Estimates, from a fitted model

For each compound: ML-estimated Young's modulus [GPa]; ML-estimated bulk modulus [GPa]; ML-estimated formation enthalpy [eV/atom]; ML-estimated hardness [GPa]; ML-estimated volume per atom [Å³]
Ho$_{0.7}$Y$_{0.3}$ (Im-3m, cubic) is 60, 40.5, -0.05, 0.53, 32
VDy$_{3}$O$_{7}$ is 180, 141, -3.5, 9.3, 13.0
Bi$_{3}$Rb$_{3}$H$_{5}$N is 21.4, 15.4, -0.25, 1.12, 25
Ti$_{3}$CRh is 245, 186, -0.76, 9.6, 13.7
Zr6V4C7O3 is 321, 225, -1.4, 16.6, 11.6
Ti$_{0.65}$Ta$_{0.1067}$Zr$_{0.0033}$V$_{0.24}$C is 470, 257, -0.9, 32.5, 10.2
La5Sn2C2 (Pbam) is 86, 62, -0.65, 3.12, 28
NbCo1.2Pt0.8 (P63/mmc) is 291, 254, -0.38, 9.9, 14.1
CuBaSb is 76, 49.1, -0.75, 2.64, 29
Ti2AlC0.38N0.62 is 291, 162, -1.0, 4.85, 13.3
Ta$_{0.4}$V$_{0.6}$C is 492, 305, -0.63, 32.4, 10.0
CoFe$_{3}$Ti$_{4}$ is 187, 165, -0.33, 6.1, 13.3
Er$_{4}$FeSn$_{9.3}$Ge$_{2.7}$ is 98, 75, -0.47, 2.76, 23
Na$_{4}$NbTi$_{4}$N is 49.8, 40.7, -0.25, 2.05, 22
CoRb$_{2}$P$_{2}$ is 34.9, 26.1, -0.54, 2.62, 27
Cu$_{6}$Sn$_{4.9}$Te$_{0.1}$ is 101, 85, -0.07, 4.37, 17.8
Ta$_{0.1}$V$_{0.9}$C is 464, 291, -0.56, 32.1, 9.5
Nb$_{3}$Zr$_{7}$Br$_{3}$O$_{7}$ is 154, 108, -2.4, 7.9, 16.3
YbAl5Co is 170, 99, -0.44, 5.4, 16.9
Si$_{4}$NbC$_{4}$N is 363, 208, -0.51, 22.6, 10.7
Nb3Zr2Sn2N3 is 209, 178, -1.1, 5.9, 15.0
Mg$_{2.98}$Sr$_{0.02}$Sb$_{1.5}$Bi$_{0.49}$Te$_{0.01}$ is 38.7, 41.4, -0.47, 0.62, 27
Co$_{0.43}$Mn$_{0.57}$ is 198, 133, -0.11, 4.73, 12.1
Pt$_{0.97}$Co$_{0.03}$ is 180, 291, 0.03, 0.90, 15.0
Lu$_{2}$Ge is 125, 80, -0.8, 4.56, 23
YFe$_{3.5}$Al$_{8.5}$ is 196, 118, -0.35, 8.1, 15.0
Al$_{2}$SrLa$_{2}$O$_{7}$ is 237, 160, -3.6, 11.3, 12.1
Sn$_{13}$Cs is 40.8, 39.1, -0.11, 0.99, 30
Al$_{2}$Y$_{2}$BaO$_{7}$ is 226, 152, -3.7, 11.0, 12.3
Eu3BAsP3O16 is 128, 106, -2.9, 8.3, 11.9
La2CoMg9 is 59, 42.4, -0.13, 2.24, 25
Ta1.16Ti6.84O0.02 is 118, 111, -0.01, 2.63, 17.6